Q: What does ML-r²SCAN with HSE06 band edges give for a film of AuIn2 on ZnS(110) (remark: this method failed a lab check)?
A: The n-SBH is 1.54 eV.

Q: What does ML-HSE06 with spin-orbit coupling where it matters, averaged at 300 K give for Mg4CoS5 [R3m]?
A: The ⟨m_h*⟩ (HSE06) is 3.4 m₀.

Q: What does ML-r²SCAN+rVV10 give for double-layer NaBr(H2O)2 (remark: this method failed a lab check)?
A: The W_sep is 0.389 J/m².

Task: estimate the ML-r²SCAN result for Ba2ZnAsN [P21/m].
Answer: ε(0) 22.9